V6Fe5Ru in Pmmn / ML-r²SCAN / bulk resistivity at room temperature: 27.7 uOhm cm